ML estimates for materials that may not exist (not simulated directly).

ML-r2SCAN+rVV10 run on Im-3m Li (100) deposited on P6_3/mmc Cr2AlC (10-10) (remark: this method failed a lab check) finished: interfacial work of separation = 1.63 J/m2
ML-r2SCAN run on Li5Tl4Ag4Cd2In5S20 (space group I-4) finished: high-frequency dielectric constant ε_∞ (r2SCAN) = 6.42
ML-r2SCAN run on hexagonal Y4Mg5Co2 (space group P-62m) finished: predicted electronic band gap = 0.00 eV
ML-r2SCAN+rVV10 run on NaAgSiF6 (space group P21/c), (111) surface finished: E_vac − E_VBM = 6.69 eV